Source of all values: a machine-learned model estimating the named method's output, not calculations or measurements. Some random noise has been added.

We consider the Ba(110)-on-calcium hexaboride-type LaB6(111) interface carrying H at 8.7 atoms per nm² (remark: this method has passed no lab check, and failed one on pairs that react), for which the estimated r2SCAN+rVV10 relaxed adhesion energy (work per area to split the interface, minimized over which surface keeps the impurity) is about 1.0 J/m².
Checked the estimated r2SCAN relaxed separation work (lower of the values for leaving the impurity on the film or on the substrate) for Bi(0001) on MnP-type NiSi(210) with O at a coverage of 0.38 ML between them (remark: not checked against measurements) and got 0.73 J/m².
In the estimated r2SCAN+rVV10 description of the Ni(111)/orthorhombic perovskite-type LaInO3(100) boundary decorated with 6.4e14 Si atoms per square centimetre (remark: this method failed a lab check: a work of adhesion's change between two substrates), the relaxed separation work (lower of the values for leaving the impurity on the film or on the substrate) is about 1.9 J/m2.
The work of adhesion (energy per area to part the interface into relaxed surfaces, leaving the impurity where the energy is lower) obtained with estimated r2SCAN+rVV10 for the Ir(001)/rutile-type IrO2(101) stack with a sheet density of 8.8e14 C atoms per cm² between the layers (remark: this method has passed no lab check, and failed one on pairs that react) is about 2.5 J/m2.
For Ni(001) deposited over C at an areal density of 8.7 nm^-2 on PdCoO2(01-12) (delafossite structure) (remark: this method has passed no lab check, and failed one on pairs that react), we find the estimated r2SCAN+rVV10 relaxed film-substrate work of separation to be 1.7 J/m2.
We report the estimated r2SCAN+rVV10 relaxed work of adhesion for In(101)/rutile-type RuO2(110) with N at a coverage of 0.40 ML between film and substrate (remark: this method has passed no lab check, and failed one on pairs that react) as 1.78 J/m2.
